{"formula": "Zr2MnGa4Cu2S10", "sg": "P-1", "xc": "ML-r2SCAN+rVV10", "me* [m₀]": 1.07}
{"formula": "Ti3NiPdS8", "sg": "P21212", "xc": "ML-r2SCAN+rVV10", "ħω_p [eV]": 0.79}
{"formula": "interface between ZrO1.45P0.36 and 4H-SiC", "xc": "ML-r2SCAN with hybrid band edges", "remark": "a learned potential made the glass; this method failed a lab check", "barrier height for electrons going from 4H-SiC to Zr1O1.45P0.36 [eV]": -0.05}
{"formula": "hafnium nitride (100)/Sr3Ti2O7(001) stack", "xc": "ML-r2SCAN+rVV10 with HSE06 band edges", "remark": "this method failed a lab check", "ΦBn [eV]": -0.04}
{"formula": "ZnHfO3", "sg": "Pnma", "case": "(100) surface", "xc": "ML-r2SCAN", "surface formation energy [J/m2]": 1.34}
{"formula": "tin(100)/Zr-terminated calcium zirconate (010) (orthorhombic perovskite structure)", "xc": "ML-r2SCAN+rVV10 with HSE06 band edges", "ΦBn [eV]": 2.00}
{"formula": "a-(SiO2)0.742(Y2O3)0.145(Ta2O5)0.113", "xc": "an ML model of a learned potential", "dens. [g/cc]": 3.88}
{"formula": "AgIn3Sb2Se2", "sg": "P-4m2", "xc": "ML-r2SCAN+rVV10", "modulus of rigidity [GPa]": 16.4}
{"formula": "trivanadium silicide (100)/cesium chloride (110) stack", "xc": "ML-r2SCAN+rVV10 with HSE06 band edges", "remark": "this method failed a lab check", "ΦBn [eV]": 1.75}
{"formula": "Hf3Mn8Al", "sg": "P3m1", "xc": "ML-r2SCAN", "bulk elastic modulus [GPa]": 80}
{"formula": "Fm-3m Al(100) on R-3m Ge4As2Te7(0001)", "xc": "ML-r2SCAN+rVV10 with HSE06 band edges", "remark": "this method failed a lab check", "ΦBn [eV]": 0.08}
{"formula": "(010) Hf4As5 surface", "sg": "C2/m", "xc": "an ML model of the study of adsorption in HSE06 (starting from r2SCAN+rVV10's structures)", "Ead of O using HSE06 [eV]": -1.00}
{"formula": "amorphous Hf75Si18La7 oxide", "xc": "ML-r2SCAN with HSE06's shift", "remark": "a learned potential made the glass; this method failed a lab check", "predicted Tauc gap [eV]": 5.68}
{"formula": "PtSn(10-10)/calcium titanate (010) stack", "xc": "ML-r2SCAN+rVV10 with HSE06 band edges", "remark": "this method failed a lab check", "ΦBn [eV]": 0.37}
{"formula": "lanthanum hexaboride (111) deposited on palladium(100), fit 3", "xc": "ML-r2SCAN+rVV10", "remark": "this method failed a lab check", "work of separation W_sep [J/m2]": 3.42}
{"formula": "BiCuO3", "sg": "R-3c", "xc": "ML-PBEsol+U", "remark": "without LO-TO splitting", "highest phonon wavenumber at q = 0 (without LO–TO splitting) [cm⁻¹]": 547}
{"formula": "Ta41Co35Zr24 metallic glass (at.%)", "xc": "ML-r2SCAN", "remark": "a learned potential made the glass", "dens. [g/cc]": 11.71}
{"formula": "a-Ge31Si5S64 (at.%)", "xc": "an ML model of a learned potential", "dens. [g/cc]": 2.57}
{"formula": "body-centered cubic Nb", "case": "Sb as a dilute alloying solute", "xc": "ML-r2SCAN", "dissolution energy from the elemental solute [eV]": -1.06}
{"formula": "molybdenum(110)/tungsten disilicide (001) (molybdenum disilicide structure)", "xc": "ML-r2SCAN+rVV10", "remark": "this method failed a lab check", "work of separation W_sep [J/m2]": 4.73}
{"formula": "Fe3Zn4Ge2", "sg": "P-3m1", "case": "(01-12) surface", "xc": "ML-r2SCAN", "vacuum work function [eV]": 4.49}
{"formula": "titanium hydride (101) deposited on Cu2HgSiTe4(001)", "xc": "ML-r2SCAN+rVV10", "remark": "this method failed a lab check", "work of separation W_sep [J/m2]": 0.82}
{"formula": "GdNiGa4", "sg": "Cmcm", "xc": "ML-r2SCAN", "ΔHf [eV atom⁻¹]": -0.55}
{"formula": "Rb3Tl10Au2I3Br12", "sg": "P1", "xc": "ML-r2SCAN+rVV10", "predicted band gap Eg [eV]": 2.36}